# Learned estimates of DFT results for materials that may not exist

Q: What does ML-r2SCAN give for Rb2CaCdS4 (P-1)?
A: The electronic dielectric permittivity ε_el (r2SCAN meta-GGA) is 4.05.

Q: What does ML-HSE06, on the structure from r2SCAN+rVV10 give for BiCuPdTe₃ (P2₁2₁2₁, orthorhombic)?
A: The optical dielectric constant ε_∞ calculated with HSE06 is 23.5.

Q: What does ML-HSE06 give for NiCrO₄·H₂O (C2/c, monoclinic)?
A: The high-frequency dielectric constant is 3.78.

Task: estimate the ML-r2SCAN result for Ca₃CdSe₄ (Pmn2₁, orthorhombic).
Answer: electronic dielectric permittivity ε_el (r2SCAN meta-GGA) 4.30